A fitted model's guesses for possibly hypothetical materials (not calculations).

ML-HSE06 + SOC gives the junction between Mg0.375Zn0.625S and InAs0.125P0.5625Sb0.3125 grown on InP(001) (remark: this method failed a lab check) an electron barrier from the first layer into the second of -0.61 eV.
ML-r2SCAN+rVV10 with HSE06 band edges predicts that Al(001)/Pb-terminated PbTiO3(100) (tetragonal perovskite type) has an electron barrier of 0.89 eV.
ML-r2SCAN+rVV10 gives a-ZrO2-TiO2-SiO2 (16 mol% TiO2 and 15 mol% SiO2, balance ZrO2) (remark: a learned potential made the glass) a formation energy of -3.50 eV/atom.
ML-r2SCAN meta-GGA predicts that orthorhombic LuSi2 in Cmcm (remark: without LO-TO splitting) has a highest zone-center phonon frequency of 411 cm-1.
ML-r2SCAN meta-GGA gives Hg3As2Pb3Se8Br2 in I4/mcm a hole mass of 0.86 m_e.
ML-r2SCAN+rVV10 with HSE06 band edges gives Fm-3m Mg2Sn(111) on F-43m AlSb(110) a valence offset (film less substrate) of 0.60 eV.
ML-r2SCAN+rVV10 with HSE06 band edges gives MgB4(101) covered by Sr2Ta2O7(010) a valence offset (film less substrate) of -4.42 eV.
ML-r2SCAN meta-GGA gives Mg2AgIn2 in Amm2 a mean linear thermal expansion at 300 K of 21.8 ppm/K.
ML-r2SCAN+rVV10 with HSE06 band edges predicts that hexagonal MoTe2(0001) covered by InI(010) has a valence offset (film less substrate) of 0.49 eV.
ML-r2SCAN meta-GGA gives Hg2SnSiP4 in I-4 an electronic permittivity of 13.0.
ML-r2SCAN+rVV10 predicts that a-Zr0.95La0.05O0.56N0.95 (remark: a learned potential made the glass) has a formation energy of -2.39 eV/atom.
ML-r2SCAN meta-GGA gives monoclinic Pd2Pt2GaAl3 in P21 a shear modulus of 69 GPa.